# Learned estimates of DFT results for possibly hypothetical materials

Q: What does ML-r2SCAN give for amorphous Si0.41La0.34Mg0.25O1.58 (remark: a learned potential made the glass)?
A: The formation energy is -3.26 eV/atom.

Q: What does ML-r2SCAN+D3 give for amorphous Te0.73Ge0.15Ga0.12 (remark: a learned potential made the glass)?
A: The formation energy is -0.03 eV/atom.

Task: estimate the ML-r2SCAN+D3 result for amorphous Se0.42Ge0.27S0.17Si0.14 (remark: a learned potential made the glass).
Answer: formation energy -0.30 eV/atom

Task: estimate the ML-r2SCAN result for amorphous Si0.58Al0.32Ta0.1O1.89 (remark: a learned potential made the glass).
Answer: formation energy -2.96 eV/atom

Task: estimate the ML-r2SCAN result for amorphous As37Ta29Sc22Al12 oxide (remark: a learned potential made the glass).
Answer: formation energy -2.73 eV/atom

Q: What does ML-r2SCAN give for amorphous aluminum scandium oxynitride (Sc/(Al+Sc) = 0.14, N/(N+O) = 0.23) (remark: a learned potential made the glass)?
A: The formation energy is -2.70 eV/atom.

Task: estimate the ML-r2SCAN result for amorphous silicon scandium oxynitride (Sc/(Si+Sc) = 0.05, N/(N+O) = 0.13) (remark: a learned potential made the glass).
Answer: formation energy -2.65 eV/atom

Task: estimate the ML-r2SCAN result for amorphous Mg0.47Y0.27La0.26O1.27 (remark: a learned potential made the glass).
Answer: formation energy -3.17 eV/atom

Q: What does ML-r2SCAN+D3 give for amorphous Se0.91Ga0.09 (remark: a learned potential made the glass)?
A: The formation energy is -0.04 eV/atom.

Task: estimate the ML-r2SCAN+D3 result for amorphous Ge15Si18Te67 (remark: a learned potential made the glass).
Answer: formation energy 0.05 eV/atom

Task: estimate the ML-r2SCAN+D3 result for amorphous Ga0.44Se0.34S0.12Si0.1 (remark: a learned potential made the glass).
Answer: formation energy -0.51 eV/atom

Task: estimate the ML-r2SCAN result for amorphous Si64La26Sr10 oxynitride with 31% N (remark: a learned potential made the glass).
Answer: formation energy -2.58 eV/atom